Approximate values from a learned model for real and hypothetical materials (not first-principles results).

non-crystalline Hf0.45Zr0.39P0.16O2.08; ML-r²SCAN+rVV10 (remark: a learned potential made the glass); density ρ: 6.63 g/cc